## amorphous Hf85Sr15 oxynitride with 41% N
ML-DFT (r2SCAN) results
remark: a learned potential made the glass
static dielectric constant ε0: 21.2

## non-crystalline 58.8TeO₂·28.2GeO₂·13In₂O₃
ML-DFT (r2SCAN) results
remark: a learned potential made the glass
static dielectric constant ε0: 15.0

## amorphous Sn58Si23W19 oxide
ML-DFT (r2SCAN) results
remark: a learned potential made the glass
static dielectric constant ε0: 10.7

## non-crystalline 68.2ZrO₂·13.5Y₂O₃·14.1TiO₂·4.1Sc₂O₃
ML-DFT (r2SCAN) results
remark: a learned potential made the glass
static dielectric constant ε0: 22.8